Predictions of a model fitted to DFT for possibly hypothetical materials (not simulated directly):

| crystal | method | remark | energy per unit area required to separate the layers [J/m2] |
|---|---|---|---|
| BL LiB(OH)4 | ML-r²SCAN+rVV10 | this method failed a lab check | 0.57 |
| BL MgGeTe | ML-r²SCAN+rVV10 | this method failed a lab check | 0.27 |
| bilayer V2PtSe6 | ML-r²SCAN+rVV10 | this method failed a lab check | 0.37 |
| BL CaAs2O4 | ML-r²SCAN+rVV10 | this method failed a lab check | 0.29 |